Rough figures, taken from calculations and perturbed at random

- monoclinic HfO2, nearest-neighbour pair of a single Si atom replacing Hf and a single W atom replacing Hf: approximate HSE06 (remark: some electrons of Si_Hf(-2) may be the host's own) energy released by the reaction Si_Hf(-2) + W_Hf(-1) + e⁻ → Si_Hf–W_Hf(-4) -0.29 eV